# Estimates from a network trained on simulations for known or invented materials (not simulated directly)

Formula & Symmetry & Theory & Bulk modulus [GPa] \\
\hline
N3 Sc1 Zr2 & No. 62 & ML-DFT (LDA) & 269 \\
Al1 B4 In1 Ir4 Sc6 & No. 47 & ML-DFT-r2SCAN & 155 \\
Fe1 Pt3 Rh2 & No. 1 & ML-DFT-r2SCAN & 249 \\
Au7 Ga3 & No. 186 & ML-DFT-r2SCAN & 122 \\
In1 La3 Li4 Te8 & No. 81 & ML-r2SCAN+rVV10 & 36.0 \\
Ag3 Al1 Na4 O8 & No. 166 & ML-DFT-r2SCAN & 100 \\
Ir1 Ni2 Zn3 & No. 123 & ML-DFT-r2SCAN & 189 \\
Au4 Hf1 Zn2 & No. 166 & ML-DFT-r2SCAN & 134 \\